Estimates, from a fitted model

For each compound: ML-estimated direct gap E_g^d [electron volts]; ML-estimated band gap [eV]; ML-estimated volume per atom [Å³/atom]; ML-estimated heat conductivity [W/(m K)]
Fm-3m Hg0.72Mn0.28O: 1.4, 1.72, 14.9, 2.3
BiMo2NaO8: 3.4, 2.95, 13.6, 1.4
Ca3O13Si2Sn3: 5.5, 5.00, 12.4, 3.0
Cd3Ge2Li2S8: 3.5, 3.09, 22, 1.9
Cl6Eu3O4P: 2.5, 2.81, 19.6, 1.9
O4PtSe: 2.6, 2.41, 13.3, 5.5
C2/c In2K2O3Se: 2.9, 2.55, 20, 2.8
P6_3/mmc AlS: 3.7, 2.67, 21, 12
Pm-3m CsSnICl0.04Br1.96: 1.2, 1.64, 41, 0.51
AgBi2Br7: 2.5, 2.32, 32, 0.29
Ag2Be2Se5Si: 2.9, 2.75, 21, 0.78
Ge0.92Si0.08Te: 0.45, 0.69, 27, 1.4
Si0.0922C0.0038Ge0.882Sn0.022: 0.80, 0.64, 22, 7.2
Bi2Te0.52Se2.48: 0.32, 0.28, 29, 1.0
MnP2: 0.9, 0.38, 13.3, 14
ClPZr: 1.8, 1.40, 23, 5.3
Tl2In2TeO3: 1.6, 1.53, 21, 1.2
Br5CdCr: 2.7, 2.19, 28, 0.9
Na0.1Tl1.9S3: 1.9, 1.76, 26, 0.53
NaFeBS3: 1.7, 1.95, 19.2, 2.3
Ag7Nb2S10Sb: 2.3, 2.05, 23, 0.43
Ag6S8TaZr: 2.1, 1.67, 22, 0.42
CoGaO4Sr: 2.9, 2.06, 13.4, 2.9
CdMgS6Ti2: 1.6, 1.26, 19.9, 1.3